Machine-learning estimates, not calculations

Task: estimate the estimated HSE06 result for the Te-on-O substitution and one Mg atom in place of a host Hf atom side by side in monoclinic HfO2 (remark: shallow levels aren't counted).
Answer: thermodynamic charge transition level (+2/0) from the valence band 2.19 eV